Machine-learning estimates, not calculations

We ran surrogate r2SCAN+rVV10 on a Sn(100) [I4_1/amd]/Na2PtO2(001) [Immm] stack (remark: this method failed a lab check: work of separation) and found that its separation work is 0.46 J m-2.
When F-43m BAs(100) on Fm-3m KBr(110) is calculated with surrogate r2SCAN+rVV10, the separation work is 0.26 J m-2.
When Pnma TiB(101) on Fm-3m Cu(111) is calculated with surrogate r2SCAN+rVV10, the separation work is 3.63 J m-2.
We ran surrogate r2SCAN+rVV10 on I4/mcm TiSb2(101) on Pnnm FeAs2(010) (remark: this method failed a lab check: work of separation) and found that its separation work is 1.69 J m-2.
When Cmcm SrSn(010) on I4/mcm Mo5Ge3(110) is calculated with surrogate r2SCAN+rVV10, the separation work is 1.35 J m-2.
We ran surrogate r2SCAN+rVV10 on a TaGe2(0001) [P6_222]/ZnPdF6(0001) [R-3] stack (remark: this method failed a lab check: work of separation) and found that its separation work is 3.41 J m-2.
When a Ta2AlC(0001) [P6_3/mmc]/PrHg(110) [Pm-3m] stack is calculated with surrogate r2SCAN+rVV10, the separation work is 2.92 J m-2.
When a Ti3O(0001) [P-31c]/Ba3V2O8(0001) [R-3m] stack is calculated with surrogate r2SCAN+rVV10 (remark: this method failed a lab check: work of separation), the separation work is 0.51 J m-2.
When a ZrO2(110) [Pca2_1]/LiB3O5(100) [Pna2_1] stack is calculated with surrogate r2SCAN+rVV10, the separation work is 1.89 J m-2.
When a Ni2Si(100) [Pnma]/YSi2(10-11) [P6/mmm] stack is calculated with surrogate r2SCAN+rVV10, the separation work is 3.08 J m-2.
We ran surrogate r2SCAN+rVV10 on a FePt(001) [P4/mmm]/Nb4N5(001) [I4/m] stack and found that its separation work is 2.86 J m-2.
We ran surrogate r2SCAN+rVV10 on Cu(111) on VSi2(11−21) (C40 structure) (remark: this method has passed no lab check, and failed one on pairs that react) and found that its ideal work of separation (W_sep) is 3.2 J m-2.
When a PrPt2(111) [Fd-3m]/CuAl2(110) [I4/mcm] stack is calculated with surrogate r2SCAN+rVV10, the separation work is 3.15 J m-2.
We ran surrogate r2SCAN+rVV10 on a Pt2Te3(0001) [R-3m]/ZnSe(111)A [F-43m] stack (remark: this method failed a lab check: work of separation) and found that its separation work is 0.41 J m-2.
We ran surrogate r2SCAN+rVV10 on a Ti5Al2C3(0001) [R-3m]/YAlO3(110) [Pnma] stack (remark: this method failed a lab check: work of separation) and found that its separation work is 2.46 J m-2.
When a ZrN(100) [Fm-3m]/Pb(100) [Fm-3m] stack is calculated with surrogate r2SCAN+rVV10, the separation work is 1.16 J m-2.
When a Pt2Ge(10-11) [P-62m]/Nb(100) [Im-3m] stack is calculated with surrogate r2SCAN+rVV10, the separation work is 4.97 J m-2.
We ran surrogate r2SCAN+rVV10 on a RhSi(111) [P2_13]/SrPd2(111) [Fd-3m] stack and found that its separation work is 2.78 J m-2.
We ran surrogate r2SCAN+rVV10 on Fm-3m Ir(111) on Pm-3m RuAl(100) and found that its separation work is 5.34 J m-2.
We ran surrogate r2SCAN+rVV10 on a Ni2Si(100) [Pnma]/PdSi(011) [Pnma] stack and found that its separation work is 3.2 J m-2.
We ran surrogate r2SCAN+rVV10 on a ZrMo2(110) [Fd-3m]/NaCl(100) [Fm-3m] stack (remark: this method failed a lab check: work of separation) and found that its separation work is 0.8 J m-2.
We ran surrogate r2SCAN+rVV10 on an AgCoO2(0001) [P6_3/mmc]/AlPO4(0001) [P3_121] stack and found that its separation work is 1.33 J m-2.
When Fd-3m ZrMo2(111) on R-3c Ni3C(10-14) is calculated with surrogate r2SCAN+rVV10, the separation work is 5.04 J m-2.
When Pm-3n V3Sn(100) on Pm-3m NiAl(111) is calculated with surrogate r2SCAN+rVV10, the separation work is 3.87 J m-2.
We ran surrogate r2SCAN+rVV10 on P63/mmc Mg(10-11) on Immm RbO(001) (remark: this method failed a lab check: work of separation) and found that its separation work is 0.23 J m-2.
We ran surrogate r2SCAN+rVV10 on a VTc(100) [Pm-3m]/CuSe2(010) [Pnnm] stack and found that its separation work is 3.8 J m-2.
We ran surrogate r2SCAN+rVV10 on a Bi3Se4(0001) [R-3m]/VP(10-10) [P6_3/mmc] stack and found that its separation work is 1.42 J m-2.
When a RuB2(001) [Pmmn]/TiSi2(010) [Fddd] stack is calculated with surrogate r2SCAN+rVV10, the separation work is 3.77 J m-2.
When a Nb2Se(001) [C2/m]/SrIn2P2(0001) [P6_3/mmc] stack is calculated with surrogate r2SCAN+rVV10 (remark: this method failed a lab check: work of separation), the separation work is 1.1 J m-2.
We ran surrogate r2SCAN+rVV10 on Fm-3m Ag(110) on P4/nmm LaOBr(001) (remark: this method failed a lab check: work of separation) and found that its separation work is 0.42 J m-2.
We ran surrogate r2SCAN+rVV10 on Pm-3m TiIr3(100) on Pm-3m YMg(100) and found that its separation work is 4.65 J m-2.
When Pm-3m TaIr3(100) on Fm-3m CaO(100) is calculated with surrogate r2SCAN+rVV10 (remark: this method failed a lab check: work of separation), the separation work is 1.38 J m-2.